These calculated values have been blurred a little, so none is exact.

We consider Hf diffusing interstitially in zincblende gallium arsenide (doubly positive, unpaired electrons: 2) (remark: The search reached its limit of time before it had tried every likely hop, so a lower path is likelier than usual; If the spin changes on the way, to 0 unpaired electrons, the barrier in r2SCAN could be as low as 0.98 eV; If the spin changes on the way, to 0 unpaired electrons, the barrier in HSE06 could be as low as 1.01 eV), for which the approximate HSE06 3D migration barrier is 1.73 eV.
At the approximate r²SCAN level, the charge-state transition level (−1/−2) referenced to the VBM for the Ti_Hf–Al_Si center in zircon-type hafnium silicate is about 3.6 eV.
The charge-state transition level (0/−1) referenced to the VBM obtained with approximate PBE0 for the Zn_Ga–Li_Zn center in InGaZnO4 (IGZO) (No. 10, modeled as an ordered alloy) is about 0.9 eV.
Approximate r2SCAN+rVV10 with HSE06 band edges puts the valence band offset of WS2 with respect to CH for the CH/WS2 vdW heterojunction (remark: this method failed a lab check: barrier for holes) at about -0.16 eV.
When the Mg_Hf–La_Hf center in monoclinic hafnium oxide (No. 14) (remark: the host may rearrange around La_Hf–Mg_Hf(-1)) is treated with approximate HSE06, the charge-state transition level (−1/−3) referenced to the VBM is 1.74 eV.
For the intergranular segregation free energy of Mo alloyed with La (T = 900 K), approximate r²SCAN yields -2.14 eV.
In this work, the charge-state transition level (−3/−4) under the CBM for the F_O–F_O center in wurtzite beryllium oxide (remark: F_O–F_O(-3) may not be converged; F_O–F_O(-4) may not be converged; the host may rearrange around F_O–F_O(-4)) at the approximate HSE06 level is 0.9 eV.
For a system consisting of the Zr_Hf–W_Hf center in monoclinic hafnium oxide, the approximate r²SCAN charge-state transition level (0/−1) referenced to the VBM is 4.6 eV.
Result for a film of trigonal GaAsO4 (0001) on A-Nd2O3 (0001) (remark: 4f levels left out), approximate r2SCAN+rVV10 with HSE06 band edges level, valence band offset of GaAsO4 with respect to Nd2O3: -1.73 eV.
The approximate r²SCAN result for the lowest calculated energy vs. the NN pair (charge +2, separation 4.55 Å) of the Sn_In–F_O center in bixbyite indium oxide is about -0.09 eV.
For the Ge_La–Ge_La center in hexagonal lanthanum oxide, the charge-state transition level (0/−2) referenced to the VBM at the approximate PBE0 level of theory is about 4.05 eV.
The table lists the approximate HSE06 conduction band offset of AlN with respect to GaN for the AlN/GaN(0001) heterojunction as about 1.36 eV.
Based on approximate r²SCAN, the upper bound on the 3D migration barrier for Ni diffusing interstitially in wurtzite gallium nitride (doubly positive, unpaired electrons: 2) is estimated at 1.26 eV.
